vanadium monosulfide [#140] by ML-DFT-r2SCAN → ratio of absorption cross-section to particle volume for a small sphere suspended in water at wavelengths of 700 to 1350 nm 5.5 μm²/μm³